a-As29Se53S18 was studied in ML-HSE06 (remark: a learned potential made the glass), where its estimated gap without tail states equals 2.27 eV.
amorphous 59SiO2-32MgO-9TiO2 (mol%) was studied in ML-HSE06 (remark: a learned potential made the glass), where its estimated energy gap including band tails equals 4.53 eV.
Within ML-HSE06, amorphous Sb oxide (remark: a learned potential made the glass) is found to have an estimated energy gap including band tails of 3.37 eV.
Within ML-HSE06, amorphous Ge30Si14As11Se24S21 (remark: a learned potential made the glass) is found to have an estimated gap without tail states of 2.02 eV.
Within ML-r2SCAN, amorphous 56.8SiO2-37.9SrO-5.3Sc2O3 (mol%) (remark: a learned potential made the glass) is found to have an estimated energy gap including band tails of 4.41 eV.
Within ML-r2SCAN, amorphous Sc46Y37Si10Ti7 oxide (remark: a learned potential made the glass) is found to have an estimated energy gap including band tails of 3.65 eV.
amorphous 81.5SiO2-8.7La2O3-9.8TiO2 (mol%) was studied in ML-HSE06 (remark: a learned potential made the glass), where its estimated energy gap including band tails equals 5.04 eV.
amorphous 61TiO2-39SiO2 (mol%) was studied in ML-HSE06 (remark: a learned potential made the glass), where its estimated energy gap including band tails equals 4.25 eV.
Within ML-HSE06, amorphous Ge31Ga20Te29Se20 (remark: a learned potential made the glass) is found to have an estimated gap without tail states of 1.64 eV.
a-Si0.83Al0.17O1.018N0.598 was studied in ML-r2SCAN (remark: a learned potential made the glass), where its estimated energy gap including band tails equals 3.77 eV.
Within ML-HSE06, amorphous silicon magnesium scandium oxynitride (Mg/(Si+Mg+Sc) = 0.32, Sc/(Si+Mg+Sc) = 0.07, N/(N+O) = 0.14) (remark: a learned potential made the glass) is found to have an estimated energy gap including band tails of 4.67 eV.
Within ML-r2SCAN, amorphous As65Sc19Ta16 oxynitride with 17% N (remark: a learned potential made the glass) is found to have an estimated energy gap including band tails of 2.81 eV.